Estimated by a model fitted to DFT

Formula  Functional  Remark  Result
P4/nmm LiOH(001) on Fddd Ag2SeO4(011)  ML-predicted r²SCAN+rVV10  -  work per unit area to separate the interface into two free surfaces 0.4 J/m²
InSe(0001) [P-6m2] covered by B2 TbMg(111)  ML-predicted r²SCAN+rVV10  this method failed a lab check: work of separation  work per unit area to separate the interface into two free surfaces 2.05 J/m²
orthorhombic PtO2(010) covered by CrB-type TaB(001)  ML-predicted r²SCAN+rVV10  this method failed a lab check: work of separation  work per unit area to separate the interface into two free surfaces 5.67 J/m²
tetragonal PtS(100) covered by trigonal TiS2(0001)  ML-predicted r²SCAN+rVV10  -  work per unit area to separate the interface into two free surfaces 1.17 J/m²
CoAl(110)/Ni2Si(100) (Co2Si type)  ML-predicted r²SCAN+rVV10  this method has passed no lab check, and failed one on pairs that react  reversible work per unit area to separate the interface into two free surfaces 3.78 J/m²
cubic LaNi2(100) covered by cubic LuMg(100)  ML-predicted r²SCAN+rVV10  -  work per unit area to separate the interface into two free surfaces 2.98 J/m²
P6/mmm LaZn5(10-10) on Pnma Cr3C2(001)  ML-predicted r²SCAN+rVV10  -  work per unit area to separate the interface into two free surfaces 3.18 J/m²
hexagonal VB2(10-12) covered by fcc Pd(110)  ML-predicted r²SCAN+rVV10  -  work per unit area to separate the interface into two free surfaces 4.42 J/m²
Pnma CoB(001) on Pnma Ni2Ge(001)  ML-predicted r²SCAN+rVV10  -  work per unit area to separate the interface into two free surfaces 4.43 J/m²
CoAl(110)/TaN(10−11) (ε-TaN structure)  ML-predicted r²SCAN+rVV10  this method has passed no lab check, and failed one on pairs that react  reversible work per unit area to separate the interface into two free surfaces 3.18 J/m²
hexagonal MgB2(10-11) covered by TiSi2(111) [Fddd]  ML-predicted r²SCAN+rVV10  -  work per unit area to separate the interface into two free surfaces 2.1 J/m²
Pm-3m CoGa(110) on Fm-3m Ag(111)  ML-predicted r²SCAN+rVV10  -  work per unit area to separate the interface into two free surfaces 2.37 J/m²
4H-CdBr2(0001) [4H polytype] covered by bcc Nb(100)  ML-predicted r²SCAN+rVV10  this method failed a lab check: work of separation  work per unit area to separate the interface into two free surfaces 1.19 J/m²
tetragonal VNi3(001) covered by L12 Ni3Si(111)  ML-predicted r²SCAN+rVV10  -  work per unit area to separate the interface into two free surfaces 4.93 J/m²
Ti(0001)/ZrC(110) (rock salt type)  ML-predicted r²SCAN+rVV10  this method has passed no lab check, and failed one on pairs that react  reversible work per unit area to separate the interface into two free surfaces 4.89 J/m²
tetragonal TiAlN2(001) [rock salt (100)] covered by rhombohedral Ni3S2(10-11)  ML-predicted r²SCAN+rVV10  -  work per unit area to separate the interface into two free surfaces 2.24 J/m²
cubic PtSn2(111) covered by bcc W(111)  ML-predicted r²SCAN+rVV10  -  work per unit area to separate the interface into two free surfaces 3.4 J/m²
P63/mmc Mg(10-10) on P-31c Ti6O(10-10)  ML-predicted r²SCAN+rVV10  -  work per unit area to separate the interface into two free surfaces 2.41 J/m²
Ca(001)/NbSi2(0001) (C40 type)  ML-predicted r²SCAN+rVV10  this method has passed no lab check, and failed one on pairs that react  reversible work per unit area to separate the interface into two free surfaces 1.93 J/m²
cubic CeO2(111) covered by rhombohedral La2GeI2(0001)  ML-predicted r²SCAN+rVV10  -  work per unit area to separate the interface into two free surfaces 0.25 J/m²
TaN(10-10) [P-62m] covered by cubic YSe(100)  ML-predicted r²SCAN+rVV10  -  work per unit area to separate the interface into two free surfaces 2.71 J/m²
tetragonal ScPO4(110) covered by cubic BaMoO3(100)  ML-predicted r²SCAN+rVV10  this method failed a lab check: work of separation  work per unit area to separate the interface into two free surfaces 1.04 J/m²
orthorhombic TlI(001) covered by tetragonal Sn(110)  ML-predicted r²SCAN+rVV10  this method failed a lab check: work of separation  work per unit area to separate the interface into two free surfaces 0.43 J/m²
Be(0001)/NbC(001) (rock salt type)  ML-predicted r²SCAN+rVV10  this method has passed no lab check, and failed one on pairs that react  reversible work per unit area to separate the interface into two free surfaces 2.14 J/m²
L12 ScRh3(100) covered by cubic Ca(100)  ML-predicted r²SCAN+rVV10  -  work per unit area to separate the interface into two free surfaces 3.08 J/m²
P-AuBr(001) covered by rock-salt HgPo(110)  ML-predicted r²SCAN+rVV10  this method failed a lab check: work of separation  work per unit area to separate the interface into two free surfaces 0.34 J/m²
monoclinic TaAs2(20-1) covered by C15 YNi2(110)  ML-predicted r²SCAN+rVV10  -  work per unit area to separate the interface into two free surfaces 3.19 J/m²
β′-TaRu(111) covered by WC-type ZrTe(10-10)  ML-predicted r²SCAN+rVV10  -  work per unit area to separate the interface into two free surfaces 2.09 J/m²
P63/mmc Pm(0001) on Fm-3m DyH2(111)  ML-predicted r²SCAN+rVV10  -  work per unit area to separate the interface into two free surfaces 1.95 J/m²
tetragonal Zr9S2(101) covered by hexagonal Cr2AlC(0001)  ML-predicted r²SCAN+rVV10  -  work per unit area to separate the interface into two free surfaces 3.97 J/m²
rhombohedral SrZrN2(10-14) covered by cubic Lu2O3(110)  ML-predicted r²SCAN+rVV10  -  work per unit area to separate the interface into two free surfaces 1.66 J/m²
cubic ZnS(110) covered by orthorhombic MgGeN2(010)  ML-predicted r²SCAN+rVV10  -  work per unit area to separate the interface into two free surfaces 0.74 J/m²